Surrogate-model predictions

Calculations on a complex of one Sc atom in place of a host Zr atom and an interstitial Zr atom at nearest-neighbour separation in HfZrO4 (Pc) (an ordered alloy) with ML-predicted HSE06 yield a binding energy in the neutral charge state of 4.23 eV.

With estimated HSE06, we obtain for the 1NN complex of interstitial Mn with a single Ge vacancy in zinc-blende SiGe (F-43m) (an ordered alloy) a binding energy at E_F = the conduction band's bottom of 2.63 eV.